amorphous Co62Al38 oxide was studied in ML-r²SCAN+rVV10 (remark: a learned potential made the glass), where its formation energy per atom equals -2.3 eV per atom.
Within ML-r²SCAN+rVV10, the K2GeTe4(100) surface (P21/c) is found to have an ionization energy of 4.8 eV.
Within ML-r²SCAN, In6PtAu5 (R3m) is found to have a plasma frequency ω_p of 6.8 eV.
CaB6Zn5O18 (P21) was studied in ML-r²SCAN+U, where its modulus of rigidity (G) equals 38 GPa.
amorphous Bi-Ca-Al-B-O (cation ratio Bi:Ca:Al:B = 36:27:21:16) was studied in ML-r²SCAN with HSE06's shift (remark: a learned potential made the glass; this method failed a lab check), where its predicted Tauc gap energy E_T equals 3.6 eV.
Pm8CdHgSe6 (Fmmm) was studied in ML-r²SCAN (remark: 4f levels left out), where its predicted band gap equals 0.0 eV.
Within ML-HSE06, Cd3Te2O9 (P21/m) is found to have a low-frequency dielectric constant of 15.
the Nb2RhSi3(21-30) surface (P63/mmc) was studied in ML-r²SCAN, where its E_vac − E_F equals 4.4 eV.
Within ML-r²SCAN, arsenic dioxide (Pbca) is found to have a modulus of rigidity (G) of 33 GPa.
Within ML-r²SCAN+rVV10, C38H30Ge2O2Pt (P-1) is found to have a conduction-band effective mass of 7 mₑ.
Within ML-r²SCAN, Bi in Cu at 400 K is found to have a free energy of grain boundary segregation of -1.0 eV.
Within ML-r²SCAN with HSE06 band edges, a phosphorus-on-aluminum antisite in GaAlP2 (P-4m2) (optimal growth conditions for forming the defect) (remark: further charges may be stable) is found to have a formation energy with the Fermi level at midgap of 1.7 eV.
RbB4CN3 (Pccn) was studied in ML-r²SCAN, where its clamped-ion dielectric permittivity ε(∞) equals 4.5.
A neutral oxygen-site vacancy in Hg2WMoO8 (P1) (O-rich conditions) was studied in ML-r²SCAN, where its defect formation energy equals 2.4 eV.
Within ML-r²SCAN+rVV10, Y3Hf3As4Se5 (Cmmm) (remark: without LO-TO splitting) is found to have a top zone-centre optical mode of 248 cm^-1.
Within ML-r²SCAN, KCdZn2(BO3)2Cl (P-31c) is found to have a low-frequency dielectric constant of 7.
In0.1875Al0.75Ga0.0625As/In0.25Al0.75P on GaP(110) was studied in ML-HSE06+SOC (remark: this method failed a lab check), where its VBO (In0.1875Al0.75Ga0.0625As relative to In0.25Al0.75P) equals 0.7 eV.
Within ML-HSE06, amorphous Si33.2Sr2.9O53N10.9 (remark: a learned potential made the glass) is found to have a predicted electronic band gap taking tail states into account of 4.7 eV.
F on S's site in YbIn2S4 (Cccm) was studied in ML-HSE06 (remark: further charges may be stable), where its trap level E_t − E_v (+1/0) equals 1.2 eV.
Ca4Cu6Ni3Te9S3 (P1) was studied in ML-r²SCAN, where its ħω_p (r²SCAN) equals 1.6 eV.
Within ML-HSE06, K4SiTe2S2 (Pnma) is found to have a predicted band gap of 3.0 eV.
Within ML-r²SCAN, the NbMoGaC(0001) surface (P-3m1) is found to have an E_vac − E_F of 4.6 eV.
the CoSi2(111)/Ba3V2O8(0001) interface was studied in ML-r²SCAN+rVV10 with HSE06 band edges (remark: this method failed a lab check), where its φ_Bn equals 3.8 eV.
the PdPtZn(010) surface (Cmmm) was studied in ML-r²SCAN, where its surface energy σ equals 1.6 J/m2.
Within ML-HSE06, Sr3Co3N5 (P-1) is found to have a predicted band gap of 1.3 eV.
Pd3As2S6 (P-3m1) was studied in ML-HSE06, where its predicted band gap equals 1.3 eV.
Pd in Al at 850 K was studied in ML-r²SCAN, where its free energy of grain boundary segregation equals -0.4 eV.
the Mg3RuO6(10-11) surface (R3) was studied in ML-r²SCAN+rVV10, where its E_vac − E_F equals 6.0 eV.
the Sr2Mn(11-22) surface (P6/mmm) was studied in ML-r²SCAN+rVV10, where its E_vac − E_F equals 2.7 eV.
Within ML-r²SCAN+rVV10, GaTe monolayer/graphite is found to have a work of adhesion W_adh for rigid separation of 0.3 J/m2.
A calcium-site vacancy in CaAs2 (P21/c) was studied in ML-HSE06 (remark: further charges may be stable), where its trap level E_t − E_v (0/−1) equals 0.1 eV.
the MgMn4S5(11-1) surface (P-1) was studied in ML-r²SCAN, where its surface energy σ equals 0.5 J/m2.